Estimated by a model fitted to DFT

surrogate HSE06 hybrid DFT gives the As_O-V_Hf associate in o-hafnia [Pca21] a pair binding energy for As_O^{5+} + V_Hf^{0} -> (As_O–V_Hf)^{5+} (isolated defects minus complex) of 6.75 eV. surrogate HSE06 hybrid DFT predicts that the Mo_Ga-Si_Ga associate in wurtzite gallium nitride (remark: shallow levels aren't counted) has an E(4+/3+) - E_VBM of 0.29 eV. ML-estimated HSE06 hybrid DFT gives the Ga_As-F_i associate in zincblende gallium arsenide (remark: shallow levels aren't counted) an E(2−/3−) - E_VBM of 1.26 eV. estimated HSE06 hybrid DFT gives Ru migration by the interstitial mechanism in Al2O3 [R-3c] (corundum, charge +3) a migration barrier of 3.96 eV.